formula & theory & remark & valence offset (film less substrate) [eV] \\
\hline
CaMg2Sb2(0001)/LaLuO3(100), coincidence cell 2 & ML-r2SCAN+rVV10 with HSE06 band edges & - & 3.47 \\
ZnSiN2(010)/CaPtF6(01-12) & ML-r2SCAN+rVV10 with HSE06 band edges & - & 1.75 \\
tetragonal BaTiO3(110)/GaP(100), coincidence cell 2 & ML-r2SCAN+rVV10 with HSE06 band edges & - & -2.97 \\
R-3c AlF3(0001) on Fd-3m Si(111), fit 2 & ML-r2SCAN+rVV10 with HSE06 band edges & - & -6.81 \\
Ar(100)/TiO2(110) [P4_2/mnm] & ML-r2SCAN+rVV10 with HSE06 band edges & - & -2.91 \\
InGaP2(112) [zincblende (110)]/Sm2O2Se(01-11) & ML-r2SCAN+rVV10 with HSE06 band edges & 4f levels left out & 0.66 \\
InGaSb2(001) [zincblende (100)]/SrMoO4(001) & ML-r2SCAN+rVV10 with HSE06 band edges & - & 4.71 \\
AgCl(100)/ZnSe(100) & ML-r2SCAN+rVV10 with HSE06 band edges & - & -0.71 \\
InNbO4(110)/K2S(111) & ML-r2SCAN+rVV10 with HSE06 band edges & - & -2.34 \\
R-3m KErTe2(10-14) on Pnma Sb2Se3(100) & ML-r2SCAN+rVV10 with HSE06 band edges & 4f levels left out & 0.81 \\
YNiSb(110)/CaTa4O11(11-20) & ML-r2SCAN+rVV10 with HSE06 band edges & - & 3.96 \\
Bi2Al4O9(100)/AlF3(10-14) & ML-r2SCAN+rVV10 with HSE06 band edges & - & 5.65 \\